Surrogate-model predictions

estimated r2SCAN+rVV10 predicts that R-3m Y2C(0001) on Fd-3m C(110) (remark: this method failed a lab check: work of separation) has a work of separation W_sep of 4.1 J m⁻².

estimated r2SCAN+rVV10 predicts that R-3m Ti5Al2C3(0001) on Fm-3m DyH2(111) has a work of separation W_sep of 2.4 J m⁻².

estimated r2SCAN+rVV10 predicts that the orthorhombic barium bromide (101)/tetragonal potassium tetrachloropalladate(II) (111) interface has a work of separation W_sep of 0.3 J m⁻².

estimated r2SCAN+rVV10 predicts that P4/nmm ZrSiS(001) on Fd-3m Bi2Ir2O7(100) has a work of separation W_sep of 1 J m⁻².

estimated r2SCAN+rVV10 predicts that the monoclinic tantalum pentoxide (100)/hexagonal tungsten diselenide (0001) interface has a work of separation W_sep of 0.4 J m⁻².

estimated r2SCAN+rVV10 predicts that the tetragonal titanium trialuminide (112)/cubic yttrium dodecaboride (110) interface has a work of separation W_sep of 3.7 J m⁻².

estimated r2SCAN+rVV10 gives the orthorhombic Nb2B3(010)/trigonal Ni2In3(01-11) interface a work of separation W_sep of 3 J m⁻².

estimated r2SCAN+rVV10 gives Ccce AuSn4(001) on Im-3m Nb(110) a work of separation W_sep of 2.8 J m⁻².

estimated r2SCAN+rVV10 predicts that the tetragonal dimolybdenum boride (211)/cubic rubidium auride (100) interface (remark: this method failed a lab check: work of separation) has a work of separation W_sep of 1.4 J m⁻².

estimated r2SCAN+rVV10 predicts that the cubic V3Sn(110)/cubic cesium hexachloroplatinate (100) interface (remark: this method failed a lab check: work of separation) has a work of separation W_sep of 1.5 J m⁻².

estimated r2SCAN+rVV10 gives the tetragonal CuBSe2(110)/chalcopyrite-type CuPN2(110) interface a work of separation W_sep of 0.7 J m⁻².

estimated r2SCAN+rVV10 gives Pm-3n Mo3Si(100) on Fm-3m ZrC(100) a work of separation W_sep of 3.8 J m⁻².

estimated r2SCAN+rVV10 predicts that the trigonal AgScSe2(10-10)/orthorhombic indium monosulfide (010) interface has a work of separation W_sep of 1.1 J m⁻².

estimated r2SCAN+rVV10 predicts that the orthorhombic strontium zinc oxide (001)/PbFCl-type lanthanum fluorosulfide (101) interface has a work of separation W_sep of 1.8 J m⁻².

estimated r2SCAN+rVV10 gives the NaTl-type LiGa(110)/orthorhombic trinickel boride (011) interface a work of separation W_sep of 3.1 J m⁻².

estimated r2SCAN+rVV10 gives the cubic vanadium nitride (100)/cubic LaCd(110) interface a work of separation W_sep of 1.8 J m⁻².

estimated r2SCAN+rVV10 predicts that the antifluorite diiridium phosphide (110)/monoclinic strontium pyroborate (001) interface (remark: this method failed a lab check: work of separation) has a work of separation W_sep of 1.1 J m⁻².

estimated r2SCAN+rVV10 predicts that Fd-3m YRh2(100) on R-3 SbI3(10-11) (remark: this method failed a lab check: work of separation) has a work of separation W_sep of 2.2 J m⁻².

estimated r2SCAN+rVV10 predicts that the orthorhombic Ir2Si(001)/orthorhombic calcium bromide (110) interface (remark: this method failed a lab check: work of separation) has a work of separation W_sep of 0.5 J m⁻².

estimated r2SCAN+rVV10 predicts that Pnma ZrPtGe(001) on Pm-3m TiRe(111) has a work of separation W_sep of 4.7 J m⁻².

estimated r2SCAN+rVV10 predicts that R-3 YI3(0001) on Fm-3m LiBr(100) has a work of separation W_sep of 0.2 J m⁻².

estimated r2SCAN+rVV10 gives the η′-Cu6Sn5(100)/cubic cadmium sulfide (110) interface (remark: this method failed a lab check: work of separation) a work of separation W_sep of 0.9 J m⁻².

estimated r2SCAN+rVV10 predicts that the cubic MgPd(111)/hexagonal pentatitanium trisilicide (0001) interface has a work of separation W_sep of 3.9 J m⁻².

estimated r2SCAN+rVV10 gives the orthorhombic InGaN2(110) [wurtzite (10-10)]/fluorite thorium dioxide (111) interface a work of separation W_sep of 1 J m⁻².

estimated r2SCAN+rVV10 gives the cubic cobalt aluminide (110)/rhombohedral KErTe2(10-14) interface (remark: this method failed a lab check: work of separation) a work of separation W_sep of 1.1 J m⁻².

estimated r2SCAN+rVV10 gives Pnnm InS(010) on R-3m RbHoSe2(11-20) a work of separation W_sep of 0.7 J m⁻².

estimated r2SCAN+rVV10 gives P-6m2 WC(10-11) on Pnma TcP3(100) (remark: this method failed a lab check: work of separation) a work of separation W_sep of 3.2 J m⁻².

estimated r2SCAN+rVV10 gives the rhombohedral SmSI(0001)/tetragonal lanthanum oxytelluride (103) interface a work of separation W_sep of 0.4 J m⁻².

estimated r2SCAN+rVV10 predicts that the orthorhombic Ta5B6(010)/trigonal CaCd2Sb2(10-11) interface (remark: this method failed a lab check: work of separation) has a work of separation W_sep of 1.4 J m⁻².

estimated r2SCAN+rVV10 predicts that the tetragonal tin monoxide (001)/orthorhombic lanthanum ferrite (100) interface has a work of separation W_sep of 0.5 J m⁻².

estimated r2SCAN+rVV10 predicts that P4/mbm Nb3B2(100) on P63/mmc Nb2AlC(0001) has a work of separation W_sep of 5 J m⁻².

estimated r2SCAN+rVV10 gives the orthorhombic Nb2B3(010)/orthorhombic scandium monosilicide (111) interface a work of separation W_sep of 3.3 J m⁻².